# Learned estimates of DFT results for real and hypothetical materials

ML-r²SCAN+U run on Ni1 O8 P2 Sr2 (C2/m) finished: bulk modulus = 82 GPa
ML-r²SCAN+U run on O6 Pb3 Ti2 Zn1 (R3m) finished: bulk modulus = 93 GPa
ML-r²SCAN+rVV10 run on lanthanum diarsenide (LaAs₂) (P2₁/c) finished: bulk modulus = 70 GPa
ML-r²SCAN+U run on Ga2 O4 Pb1 (Imma) finished: bulk modulus = 142 GPa
ML-r²SCAN run on SmRuHf (P4/nmm) finished: bulk modulus = 89 GPa
ML-r²SCAN run on Al1 Ge1 Ti1 (Pnma) finished: bulk modulus = 119 GPa
ML-r²SCAN run on Ba3LaAl4In6Cu12 (Cmcm) finished: bulk modulus = 69 GPa
ML-r²SCAN run on ZrCu4Sb12 (Im-3) finished: bulk modulus = 70 GPa